Estimated by a model fitted to DFT

Calculations on the 1NN complex of Sr at a site normally held by C with one As atom in place of a host Si atom in 3C-SiC with surrogate HSE06 yield a binding energy of the neutral pair of 2.06 eV. With ML-predicted HSE06, we obtain for the nearest-neighbour pair of Pt at a site normally held by Si and one N atom in an interstitial position in silicon a reaction energy gain for Pt_Si(-1) + N_i(0) → Pt_Si–N_i(-1) of 1.62 eV. Calculations on Na on Hf's site next to Ti on Hf's site in monoclinic HfO2 (P21/c) with ML-HSE06 yield a binding energy of the complex formed via Na_Hf(+1) + Ti_Hf(0) → Na_Hf–Ti_Hf(+1) of 0.37 eV. Calculations on the Be_Si-Y_Si pair in α-quartz SiO2 with surrogate HSE06 yield a neutral-state association energy of 2.68 eV. Calculations on a complex of one Be atom in an interstitial position and the Ti-on-Hf substitution at nearest-neighbour separation in HfZrO4 (Pc) (an ordered alloy) with ML-estimated HSE06 (remark: shallow levels aren't counted) yield a ε(+2/+1) − E_V of 3.2 eV. Calculations on substitutional O on the N site and an extra Na atom between lattice sites side by side in beta-Si3N4 (P63/m) with estimated HSE06 (remark: shallow levels aren't counted) yield a ε(+2/0) referenced to the valence band edge of 2.8 eV. Calculations on the Fe_Zr-V_Zr pair in the 0 charge state in ZrO2 (tetragonal) with ML-predicted r2SCAN yield a rate-limiting migration barrier of 3.21 eV.